Estimated by a model fitted to DFT

Within ML-estimated r2SCAN+rVV10, cubic La (111) grown on cubic ZnAl₂O₄ (111) (remark: this method failed a lab check: work of separation) is found to have a separation work of 3.32 J m-2.
Within ML-estimated r2SCAN+rVV10, Pnma Co2Si(100) on Fd-3m ScNi2(110) is found to have a separation work of 4.76 J m-2.
Pb (111) deposited on Ti-terminated CaTiO₃ (010) (orthorhombic perovskite structure) was studied in ML-estimated r2SCAN+rVV10 (remark: this method failed a lab check: a work of adhesion's change between two substrates), where its ideal work of separation (W_sep) equals 0.5 J m-2.
P21/c Pt5Se4(001) on Pnma Cr3C2(100) was studied in ML-estimated r2SCAN+rVV10, where its separation work equals 2.75 J m-2.
Pm-3m CoGa(111) on P4/mmm MnIr(112) was studied in ML-estimated r2SCAN+rVV10, where its separation work equals 4.37 J m-2.
Within ML-estimated r2SCAN+rVV10, rhombohedral PdCoO₂ (011̄2) grown on cubic Cs₂TeCl₆ (110) (remark: this method failed a lab check: work of separation) is found to have a separation work of 0.42 J m-2.
cubic Au (100) grown on hexagonal Al₅C₃N (0001) was studied in ML-estimated r2SCAN+rVV10 (remark: this method failed a lab check: work of separation), where its separation work equals 1.56 J m-2.
Within ML-estimated r2SCAN+rVV10, C2/m Sb2AsS2(20-1) on Fm-3m AgBr(110) is found to have a separation work of 0.5 J m-2.
hexagonal Be (0001) grown on cubic NiSi₂ (111) was studied in ML-estimated r2SCAN+rVV10, where its separation work equals 2 J m-2.
cubic LaSn₃ (110) grown on cubic SiC₂N₄ (100) was studied in ML-estimated r2SCAN+rVV10 (remark: this method failed a lab check: work of separation), where its separation work equals 1.03 J m-2.
Within ML-estimated r2SCAN+rVV10, tetragonal WSi₂ (001) grown on cubic SnTe (100) (remark: this method failed a lab check: work of separation) is found to have a separation work of 1.56 J m-2.
Within ML-estimated r2SCAN+rVV10, hexagonal Pt₂B (0001) grown on cubic HfMo₂ (110) is found to have a separation work of 4.85 J m-2.
orthorhombic Ti₆Ge₅ (010) grown on cubic Ba₃SnO (110) was studied in ML-estimated r2SCAN+rVV10, where its separation work equals 1.59 J m-2.
orthorhombic P₂O₅ (100) grown on tetragonal Ga₂AsP (100) [zincblende (110)] was studied in ML-estimated r2SCAN+rVV10, where its separation work equals 0.23 J m-2.
Within ML-estimated r2SCAN+rVV10, AgMg (110) deposited on WSi₂ (101) (molybdenum disilicide structure) (remark: this method has passed no lab check, and failed one on pairs that react) is found to have an ideal work of separation (W_sep) of 2.18 J m-2.
Within ML-estimated r2SCAN+rVV10, hexagonal Ho (0001) grown on orthorhombic Ba₃P₄ (010) (remark: this method failed a lab check: work of separation) is found to have a separation work of 1.76 J m-2.
Within ML-estimated r2SCAN+rVV10, Re (0001) deposited on Li₃PO₄ (010) (lithiophosphate structure) (remark: this method failed a lab check: a work of adhesion's change between two substrates) is found to have an ideal work of separation (W_sep) of 0.69 J m-2.
Within ML-estimated r2SCAN+rVV10, Im-3m Nb(100) on I4/m Ba2CaWO6(110) (remark: this method failed a lab check: work of separation) is found to have a separation work of 2.36 J m-2.
W (110) deposited on LaScO₃ (010) (orthorhombic perovskite structure) was studied in ML-estimated r2SCAN+rVV10 (remark: this method failed a lab check: a work of adhesion's change between two substrates), where its ideal work of separation (W_sep) equals 1.67 J m-2.
Within ML-estimated r2SCAN+rVV10, tetragonal TaMoN (001) grown on cubic Co₂MnGe (100) is found to have a separation work of 2.75 J m-2.
cubic Rh (110) grown on hexagonal ZnO (101̄0) was studied in ML-estimated r2SCAN+rVV10 (remark: this method failed a lab check: work of separation), where its separation work equals 1.94 J m-2.
cubic GdSb (100) grown on hexagonal Si₃N₄ (112̄0) was studied in ML-estimated r2SCAN+rVV10 (remark: this method failed a lab check: work of separation), where its separation work equals 2.02 J m-2.
Within ML-estimated r2SCAN+rVV10, cubic Pt (111) grown on trigonal Ho₂O₂Se (0001) (remark: this method failed a lab check: work of separation) is found to have a separation work of 1.36 J m-2.
cubic DyH₂ (110) grown on orthorhombic NaAlF₄ (010) was studied in ML-estimated r2SCAN+rVV10 (remark: this method failed a lab check: work of separation), where its separation work equals 0.82 J m-2.